Estimated by a model fitted to DFT

- P6_3/mmc PtSn(10-10) grown on P6_3/mmc Lu(10-10): estimated r²SCAN+rVV10 interfacial work of separation 3.35 J m-2
- P6/mmm TaB2(10-11) on F-43m BeSe(110): estimated r²SCAN+rVV10 (remark: this method failed a lab check: work of separation) interfacial work of separation 0.72 J m-2
- Fm-3m TbTe(100) grown on Pca2_1 ZrO2(100): estimated r²SCAN+rVV10 (remark: this method failed a lab check: work of separation) interfacial work of separation 1.06 J m-2
- I4/mmm VNi3(112) grown on I4/mmm Na2HgO2(110): estimated r²SCAN+rVV10 (remark: this method failed a lab check: work of separation) interfacial work of separation 2.85 J m-2
- I4/mmm MoSi2(101) grown on Fm-3m La(100): estimated r²SCAN+rVV10 interfacial work of separation 3.07 J m-2
- Pm-3n V3Ge(110) grown on Pm-3m HfRu(110): estimated r²SCAN+rVV10 interfacial work of separation 4.61 J m-2
- P6/mmm YB2(10-11) on Cmcm HfTe5(010): estimated r²SCAN+rVV10 interfacial work of separation 1.02 J m-2
- spinel-type ZnGa2O4(001)/Au(001) interface: estimated r²SCAN+rVV10 (remark: this method failed a lab check: a work of adhesion's change between two substrates) interfacial work of separation 1.08 J m-2
- Im-3m Fe(100) grown on P6_3/mmc Ru(10-10): estimated r²SCAN+rVV10 interfacial work of separation 4.79 J m-2
- Cmcm LaRh(010) grown on Fm-3m LiI(100): estimated r²SCAN+rVV10 (remark: this method failed a lab check: work of separation) interfacial work of separation 0.43 J m-2
- I4/mcm CuAl2(101) on Cmcm DyCl3(001): estimated r²SCAN+rVV10 (remark: this method failed a lab check: work of separation) interfacial work of separation 0.38 J m-2
- Pm-3m VTc(110) grown on R-3m Ba3V2O8(0001): estimated r²SCAN+rVV10 (remark: this method failed a lab check: work of separation) interfacial work of separation 0.48 J m-2
- R-3m PtTe(0001) grown on Fm-3m Ag(100): estimated r²SCAN+rVV10 interfacial work of separation 1.21 J m-2
- P6/mmm HfB2(0001) grown on R-3m NaRhO2(0001): estimated r²SCAN+rVV10 (remark: this method failed a lab check: work of separation) interfacial work of separation 1.34 J m-2
- I4/mmm Gd2BiO2(101) grown on C2/m Y2Si2O7(010): estimated r²SCAN+rVV10 (remark: this method failed a lab check: work of separation) interfacial work of separation 1.87 J m-2
- Fm-3m CaO(100) grown on Fm-3m KF(100): estimated r²SCAN+rVV10 interfacial work of separation 0.32 J m-2
- R-3m KErS2(0001) grown on Fm-3m Na2Se(110): estimated r²SCAN+rVV10 interfacial work of separation 0.3 J m-2
- Cmcm Zr3AlN(010) grown on P6_222 NbSi2(10-10): estimated r²SCAN+rVV10 interfacial work of separation 3.9 J m-2
- Cmcm Y3Ge4(001) grown on P6_3/mmc Er(10-10): estimated r²SCAN+rVV10 interfacial work of separation 2.74 J m-2
- Cmcm TiSi2(001) grown on Fm-3m Th(110): estimated r²SCAN+rVV10 interfacial work of separation 2.69 J m-2
- Ce(111) on TiO2(110) (brookite structure): estimated r²SCAN+rVV10 (remark: this method failed a lab check: a work of adhesion's change between two substrates) interfacial work of separation 2.57 J m-2
- P-3m1 Sb2Te(0001) grown on R-3c Ni3C(10-14): estimated r²SCAN+rVV10 interfacial work of separation 2.2 J m-2
- P6_3/mmc Co(0001) grown on Fm-3m Pd(100): estimated r²SCAN+rVV10 interfacial work of separation 3.81 J m-2
- P4/mbm Nb3Si2(100) on Fm-3m TaC(100): estimated r²SCAN+rVV10 interfacial work of separation 3.02 J m-2
- P-3m1 Co2AlSi2(0001) grown on Fm-3m CeO2(111): estimated r²SCAN+rVV10 (remark: this method failed a lab check: work of separation) interfacial work of separation 2.45 J m-2
- P4/nmm TaMoN(001) grown on Pbam PbZrO3(001): estimated r²SCAN+rVV10 (remark: this method failed a lab check: work of separation) interfacial work of separation 2.16 J m-2
- F-43m ZnS(110) grown on P4/nmm SrTiN2(001): estimated r²SCAN+rVV10 interfacial work of separation 0.58 J m-2
- Pm-3m MgAg(100) grown on Fm-3m PrN(100): estimated r²SCAN+rVV10 (remark: this method failed a lab check: work of separation) interfacial work of separation 1.12 J m-2
- I4/mcm Ba3SiO5(001) grown on Pnna GeAsSe(001): estimated r²SCAN+rVV10 interfacial work of separation 0.41 J m-2
- Pm-3m TbHg(100) grown on P-3m1 SrMg2N2(10-11): estimated r²SCAN+rVV10 (remark: this method failed a lab check: work of separation) interfacial work of separation 1.74 J m-2
- Im-3m Nb(110) grown on Cmcm ScGe2(010): estimated r²SCAN+rVV10 interfacial work of separation 4.37 J m-2
- Fd-3m ScNi2(111) on P6/mmm ScB2(10-11): estimated r²SCAN+rVV10 interfacial work of separation 3.77 J m-2